According to ML-r2SCAN, Si2Ag3Ge3N3O7 [P1] has an absolute value of the hydrostatic piezoelectric charge coefficient of 1.76 pC/N.
At the ML-r2SCAN+rVV10 level, the (10-1) face of monoclinic Bi<sub>2</sub>Sn<sub>2</sub>Se<sub>5</sub> [P2<sub>1</sub>/m] (from the bulk band edges) shows an electron affinity of 4.24 eV.
According to ML-r2SCAN+rVV10, rhombohedral Bi<sub>2</sub>Se<sub>2</sub>Te [R3m] (at 300 kelvin) has a median relaxation time of heat-carrying phonons of 21.5 ps.
According to ML-r2SCAN, Ag9AlIn2 [P4/mmm] has a minimum unscreened plasma energy over polarizations of 7.72 eV.
According to ML-r2SCAN+rVV10, tetragonal BaGa<sub>2</sub>Te<sub>4</sub> [P4/nbm] (at 300 kelvin) has a heat-carrier mean free path (median) of 32.3 nm.
At the ML-r2SCAN level, a neutral O vacancy in cubic PtSc<sub>2</sub>O<sub>4</sub> [Fd-3m] shows a ΔM<sub>tot</sub> per vacancy of -0.007 Bohr magnetons.
At the ML-r2SCAN + SOC level, monoclinic CuIn<sub>5</sub>Se<sub>8</sub> [C2] shows a linear spin-splitting coefficient of the conduction band of 0.1111 eV Å.
According to ML-r2SCAN+rVV10 and r2SCAN, Sr(BrO3)2 [P21] has an absolute infrared intensity of the most intense band of 699 km/mol.
According to ML-r2SCAN+rVV10, amorphous Hf91N9 oxide (remark: a learned potential made the glass) has an average number of nearest neighbors per cation of 6.30.
According to ML-r2SCAN, tetragonal Ba(BH<sub>4</sub>)<sub>2</sub> [P4<sub>2</sub>/m] has an ω<sub>max</sub> of 2619 cm⁻¹.
At the ML-r2SCAN level, trigonal Y<sub>2</sub>Al<sub>7</sub> [P-3m1] shows a dielectric loss factor ε″ at 633 nm wavelength of 32.4.
According to ML-r2SCAN+rVV10, triclinic K<sub>4</sub>Na<sub>4</sub>NiP<sub>4</sub>Se<sub>6</sub>S<sub>8</sub> [P-1] has an electron effective mass m<sub>e</sub>* along the c direction of 3.3 m0.
According to ML-r2SCAN, tetragonal ScNi<sub>3</sub>Si [P4mm] has a smallest principal plasma frequency of 4.13 eV.
According to ML-DD-r2SCANH with spin-orbit coupling, LiHgSbSe4 [P-1] has an E<sub>g</sub>^dir − E<sub>g</sub> (DD-r2SCANH) of 0.024 eV.
At the ML-r2SCAN level, As2NdNi2 [I4/mmm] shows a spectral width of the indefinite-permittivity range of 0.000 eV.
According to ML-r2SCAN, orthorhombic Y<sub>2</sub>NiPt<sub>3</sub>P<sub>4</sub> [Pbam] has a σ<sub>abs</sub>/V for a small spherical nanoparticle in water at λ = 700–1350 nm of 6.93 μm²/μm³.
According to ML-r2SCAN shifted to the HSE06 gap, orthorhombic Rb<sub>2</sub>NaInO<sub>3</sub> [Cmme] has a photon energy hν at the 1 per micron onset of direct absorption of 3.46 eV.
According to ML-r2SCAN, Al20TeAs16Se3 [I-4m2] has a C13 of 47 GPa.
At the ML-r2SCAN level, CaCr2Sn [Fm-3m] shows a lowest-energy plasmon of 13.1 eV.
According to ML-r2SCAN shifted to the HSE06 gap, orthorhombic HIn(CS<sub>3</sub>)<sub>2</sub> [Pbcm] has a limiting efficiency of a 0.5-micrometre-thick solar cell based on the direct absorption spectrum of 5.1 %.
According to ML-r2SCAN+U, FeGaO4 [P21/c] (at 300 K) has a phonon thermal conductivity of 11.9 W/(m K).
According to ML-r2SCAN shifted to the HSE06 gap, CsMg2Cl5 [Cmcm] has a n (E ∥ c, λ = 589 nm) of 1.70.
At the ML-r2SCAN level, cubic AgPtAuIn [F-43m] shows a mean acoustic wave velocity of 1.33 km s⁻¹.
At the ML-r2SCAN shifted to the HSE06 gap level, orthorhombic BiAuO<sub>3</sub> [Pnma] shows a photon energy hν at the 10 per micron onset of direct absorption of 2.68 eV.